Approximate values: calculated results with some random noise added.

In this work, the charge-state transition level (7+/5+) referenced to the VBM for a defect pair of carbon incorporated on the oxygen sublattice and fluorine incorporated on the oxygen sublattice in monoclinic ZrO₂ (remark: C_O–F_O(+7) may not be converged) at the approximate PBE0 level is about 1.88 eV.
The approximate r²SCAN (VASP, relaxed) functional places the change in electron barrier height (ΔΦB,n) for silicon contacted by amorphous Co₀.₅₀Si₀.₅₀ (sample 3) with B in place of Si at site 1 of plane 4 (4 neighboring Si atoms) at 0.83 eV.
With the approximate HSE06 functional, the association energy (neutral pair from neutral constituents, > 0 is attractive) for a defect pair of silver incorporated on the zinc sublattice and a hydrogen interstitial in cubic ZnS works out to 3.59 eV.
Using approximate r²SCAN with HSE06 band edges, we find that the φBn for the Si (110)–Nb₃Ir interface (remark: this method failed its lab check) is 0.6 eV.
For the metastable charge-state transition level (-/2-) referenced to the VBM of a defect pair of yttrium incorporated on the zirconium sublattice and a fluorine interstitial in monoclinic ZrO₂ (P2₁/c) (remark: Y_Zr–F_i can rearrange into a lower defect), approximate r²SCAN yields about 1.37 eV.
This section concerns an interstitial Cu atom at the Si₀.₇₅Ge₀.₂₅-on-Si(110) interface (incorporated dose: 1.19x10^14 at/cm2) (remark: the alloy is an ordered stand-in), whose segregation energy from bulk Si in approximate HSE06 is about 0.08 eV.
Evaluating the metastable charge-state transition level (0/-) referenced to the VBM for a hydrogen interstitial in InP with approximate HSE06 gives about 0.7 eV.
The short answer is that the approximate r²SCAN energy to transfer the dopant from the Si₀.₅Ge₀.₅ interior to the interface for substitutional Mg on Ge or Si sites at the Si₀.₅Ge₀.₅/Ge(001) interface (incorporated dose: 0.78x10^14 at/cm2) (remark: the alloy is an ordered stand-in) is about -0.34 eV.
